ML-r²SCAN predicts that Al3Pd4Sc2 (Cmce) has a plasma frequency of 3.23 eV. ML-r2SCAN and r2SCAN+rVV10 gives BiYTe3 (R3m) an electronic permittivity of 13.4. ML-r2SCAN+rVV10 with HSE06 band edges gives Cu3Au(110) on CaMg2Bi2(0001) (remark: this method failed a lab check) an electron barrier of 0.63 eV. ML-r²SCAN gives Y2ReZn3 (R-3m) a shear modulus of 48.2 GPa. ML-r²SCAN gives the (211) surface of Zn4CrTb (Pbam) a work function of 3.92 eV. ML-HSE06 gives a-Al26Si9.4Ti2.3O62.3 (remark: a learned potential made the glass) a predicted gap with tail states of 4.60 eV. ML-r²SCAN gives Pt/Ga site exchange in Ga2Pt (Fm-3m) (charge: 0) an energy to exchange two nearby atoms of 1.88 eV. ML-r²SCAN gives LaSn3 on GaP(001) an interface energy of 0.26 J/m². ML-HSE06 gives amorphous Si17Ge11Te72 (remark: a learned potential made the glass) a predicted gap without tail states of 1.46 eV. ML-r2SCAN+rVV10 with HSE06 band edges gives the BaAu2P4(001)/rhombohedral Al2O3(0001) heterojunction, fit 2 a valence offset (film less substrate) of 3.22 eV. ML-r²SCAN predicts that a-Si17.9La17.5Al1.1O63.6 (remark: a learned potential made the glass) has a predicted gap with tail states of 4.54 eV. ML-r²SCAN gives SrSnB2O6 (C2/m) a mean lattice thermal conductivity with one isotope of each element at 300 K by the Boltzmann equation in r2SCAN of 6.4 W/(m K).